Neural-network predictions for known or invented materials.

[ML-r²SCAN+rVV10] (HI)(I2) (P-1), (001) surface: VBM depth below vacuum = 6.16 eV
[ML-r²SCAN+rVV10] SrZnO2 (R-3m), (10-14) surface: VBM depth below vacuum = 4.50 eV
[ML-r²SCAN+rVV10] Ba₂Li₇In₁₆Ag₇Se₃₃(201̄) surface (P2/m): VBM depth below vacuum = 5.28 eV
[ML-r²SCAN+rVV10] LiGaSi2O6 (C2/c), (11-1) surface: VBM depth below vacuum = 7.67 eV